Predictions of a model fitted to DFT for possibly hypothetical materials (not calculations).

Formula, Symmetry, Functional, ρ(300 K) [μΩ cm]
monoclinic Al3Pt5, C2, ML-r2SCAN meta-GGA, 29.3
orthorhombic Ga2AuCa, Cmcm, ML-r2SCAN meta-GGA, 16.2
cubic InMg2Tm, Fm-3m, ML-r2SCAN meta-GGA, 13.8
LaNi2Te2C, I4/mmm, ML-r2SCAN meta-GGA, 67